Surrogate-model predictions for materials that may not exist (not simulated directly)

When a ZnK2SiO4(102) slab (Pca21) is calculated with ML-r2SCAN, the ionisation energy is 4.02 eV.
We ran ML-r2SCAN+rVV10 on a MgB2Te4(010) slab (Amm2) and found that its ionisation energy is 4.95 eV.
We ran ML-r2SCAN on a MoWBeMgN4(11-20) slab (R3m) and found that its ionisation energy is 3.76 eV.
When the (100) surface of PbS (Pnma) is calculated with ML-r2SCAN+rVV10, the ionisation energy is 4.66 eV.
When a ZnCdTeO(10-14) slab (R3m) is calculated with ML-r2SCAN, the ionisation energy is 5.15 eV.
When the (10-2) surface of LaBi3S6 (P21/m) is calculated with ML-r2SCAN, the ionisation energy is 5.57 eV.
When an Al3LaTe6(001) slab (C2/m) is calculated with ML-r2SCAN+rVV10, the ionisation energy is 4.71 eV.
When a HfPdRa2O6(100) slab (Fm-3m) is calculated with ML-r2SCAN+rVV10, the ionisation energy is 3.85 eV.
When a MnZnCl4(011) slab (P21/c) is calculated with ML-r2SCAN+U+rVV10, the ionisation energy is 7.31 eV.
We ran ML-r2SCAN on an InAlGa2O6(100) slab (P21/m) and found that its ionisation energy is 7.06 eV.
We ran ML-r2SCAN+rVV10 on a TaSnGaO6(011) slab (P21/c) and found that its ionisation energy is 7.53 eV.
We ran ML-r2SCAN+rVV10 on a beta-lithium antimonide(110) slab and found that its ionisation energy is 4.04 eV.
We ran ML-r2SCAN on a SnMg2As2Se(116) slab (I-4m2) and found that its ionisation energy is 5.44 eV.
We ran ML-r2SCAN+rVV10 on a C6H16F4N2Si(101) slab (P21) and found that its ionisation energy is 6.69 eV.
When the (001) surface of Sc2C5O13 (P-1) is calculated with ML-r2SCAN+D4, the ionisation energy is 8.09 eV.
When a CdNaSF(011) slab (Pmma) is calculated with ML-r2SCAN, the ionisation energy is 5.23 eV.
We ran ML-r2SCAN+U on a U2K6H7F7(101) slab (I41/a) and found that its ionisation energy is 2.58 eV.
When the (100) surface of PbCuCrS3 (Pnma) is calculated with ML-r2SCAN+rVV10, the ionisation energy is 4.20 eV.
We ran ML-r2SCAN+rVV10 on the (100) surface of AcSbSe3 (P21/c) and found that its ionisation energy is 5.22 eV.
When the (001) surface of Ca5Ti2N6 (P-1) is calculated with ML-r2SCAN, the ionisation energy is 2.63 eV.
When a CdZnO2(01-12) slab (R-3m) is calculated with ML-r2SCAN, the ionisation energy is 5.38 eV.
We ran ML-r2SCAN on a MgGeWO6(0001) slab (P312) and found that its ionisation energy is 7.31 eV.
When the (100) surface of InAlN2 (Pna21) is calculated with ML-r2SCAN, the ionisation energy is 5.37 eV.
We ran ML-r2SCAN on a CuNbO5C(001) slab (P21) and found that its ionisation energy is 6.13 eV.
We ran ML-r2SCAN on the (0001) surface of Ga2S3 (R-3m) and found that its ionisation energy is 6.92 eV.
We ran ML-r2SCAN on a VAlSr2O6(110) slab (Fm-3m) and found that its ionisation energy is 6.17 eV.
When a Nb3NaTe4O16(102) slab (P21/m) is calculated with ML-r2SCAN+U, the ionisation energy is 6.81 eV.
We ran ML-r2SCAN+U on the (011) surface of CoNbO4 (P21/c) and found that its ionisation energy is 7.43 eV.
When the (0001) surface of KCu3Te2 (P-3m1) is calculated with ML-r2SCAN, the ionisation energy is 2.78 eV.
When the (10-1) surface of YBi3S6 (P21/m) is calculated with ML-r2SCAN+rVV10, the ionisation energy is 5.18 eV.
When the (121) surface of SmTaO4 (P2/c) is calculated with ML-r2SCAN (remark: 4f levels left out), the ionisation energy is 7.07 eV.